Estimated by a model fitted to DFT

Q: What does ML-r2SCAN+rVV10 give for a pyrochlore Bi2Ir2O7(100)/hexagonal BaAg5(11-21) junction?
A: The work of separation is 1.85 J/m².

Task: estimate the ML-r2SCAN+rVV10 result for a cubic MgAu(100)/cubic SiGe(110) junction (remark: this method failed a lab check: work of separation).
Answer: work of separation 2.03 J/m²